Estimated by a model fitted to DFT

## P213 PtAl(100) with a Pm-3m SrMg(111) overlayer
ML-estimated r2SCAN+rVV10 results
work of separation (WoS): 2.2 J m-2

## P63/mmc SrAgP(10-12) with an I4/m Ti5Te4(110) overlayer
ML-estimated r2SCAN+rVV10 results
remark: this method failed a lab check: work of separation
work of separation (WoS): 0.9 J m-2

## P213 PtAl(100) on P42/nmc HfO2(001)
ML-estimated r2SCAN+rVV10 results
remark: this method failed a lab check: work of separation
work of separation (WoS): 1.8 J m-2

## C2/m Sr2Ru3O10(100) with a P6322 Ni3N(10-11) overlayer
ML-estimated r2SCAN+rVV10 results
work of separation (WoS): 2.4 J m-2

## Pna21 CdP2(100) on Cmcm InPO4(011)
ML-estimated r2SCAN+rVV10 results
work of separation (WoS): 0.8 J m-2

## P6222 NbSi2(0001) with a Fddd TiSi2(001) overlayer
ML-estimated r2SCAN+rVV10 results
work of separation (WoS): 4.7 J m-2

## F-43m CdS(110) with a P63/mmc SrIn2P2(10-10) overlayer
ML-estimated r2SCAN+rVV10 results
work of separation (WoS): 0.7 J m-2

## Cc Ga2Se3(010) with a Fddd Sc2Se3(001) overlayer
ML-estimated r2SCAN+rVV10 results
work of separation (WoS): 1 J m-2

## P4/nmm AcOCl(001) with a Fm-3m TmN(100) overlayer
ML-estimated r2SCAN+rVV10 results
work of separation (WoS): 0.4 J m-2

## P63/mmc WS2(0001) on Fm-3m SnF3(111)
ML-estimated r2SCAN+rVV10 results
work of separation (WoS): 0.1 J m-2

## Pm-3m PrCd(100) with a P63/mmc Ta3AlC2(0001) overlayer
ML-estimated r2SCAN+rVV10 results
work of separation (WoS): 3 J m-2

## Pm-3m TiIr3(111) with a P4/mmm NbIr(100) overlayer
ML-estimated r2SCAN+rVV10 results
work of separation (WoS): 5.1 J m-2

## Fd-3m ZnCr2O4(100) with a Cmcm SnSe(010) overlayer
ML-estimated r2SCAN+rVV10 results
work of separation (WoS): 1 J m-2

## Sr(001) in contact with MoO2(010) (tugarinovite type)
ML-estimated r2SCAN+rVV10 results
remark: this method has passed no lab check, and failed one on pairs that react
interfacial cleavage energy: 2.3 J m-2

## I-42m V3S(100) with a Fd-3m HfMo2(110) overlayer
ML-estimated r2SCAN+rVV10 results
work of separation (WoS): 4.3 J m-2

## P63/mmc C(0001) with a P63/mcm Zr5Al3C(0001) overlayer
ML-estimated r2SCAN+rVV10 results
work of separation (WoS): 1.1 J m-2

## R-3m BaGeF6(10-10) with a Fm-3m CsH(100) overlayer
ML-estimated r2SCAN+rVV10 results
work of separation (WoS): 0.4 J m-2

## Pbcn CaNb2O6(100) with a P63/mmc Tl(10-10) overlayer
ML-estimated r2SCAN+rVV10 results
remark: this method failed a lab check: work of separation
work of separation (WoS): 0.7 J m-2

## Pnnm FeAs2(101) with a Fd-3m PrMg2(110) overlayer
ML-estimated r2SCAN+rVV10 results
remark: this method failed a lab check: work of separation
work of separation (WoS): 2.6 J m-2

## Fm-3m Cs2TeBr6(100) with a Pm-3m TlBr(100) overlayer
ML-estimated r2SCAN+rVV10 results
work of separation (WoS): 0.2 J m-2

## P42/mnm GeO2(110) with a Cmcm LaRh(111) overlayer
ML-estimated r2SCAN+rVV10 results
remark: this method failed a lab check: work of separation
work of separation (WoS): 2.2 J m-2

## P63/mcm Zr5Al3C(0001) on R-3m RbTbSe2(0001)
ML-estimated r2SCAN+rVV10 results
remark: this method failed a lab check: work of separation
work of separation (WoS): 0.5 J m-2

## R-3m Sb2Te3(0001) with an Im-3m Cs(111) overlayer
ML-estimated r2SCAN+rVV10 results
remark: this method failed a lab check: work of separation
work of separation (WoS): 0.7 J m-2

## P63/mmc Be(0001) on Pm-3m ScAl3(111)
ML-estimated r2SCAN+rVV10 results
work of separation (WoS): 2.7 J m-2